Values estimated by a neural network for real and hypothetical materials (not calculations):

crystal	symmetry	system	theory	remark	result
LuAlSeS2	R3m	-	ML-HSEsol	without LO-TO splitting	highest-frequency Γ mode without LO–TO splitting 467 1/cm
Ca0.5Pb0.5Zr0.25Ti0.75O3/KTaO3 interface, strained to SrHfO3 (001)	-	-	an ML model of a dielectric-dependent hybrid + SOC	this method failed a lab check	valence band offset ΔEv (positive if lower in KTaO3) 0.99 eV
yttrium(III) selenide	#70	manganese on the yttrium site	ML-r²SCAN+rVV10 with HSE06 band edges	further charges may be stable	(0/-1) thermodynamic transition level above the valence band edge 0.88 eV
SmCu3Ni3Ge5Ir3Rh3	#123	-	ML-DFT (r2SCAN)	-	bare plasma frequency ωpl 3.16 eV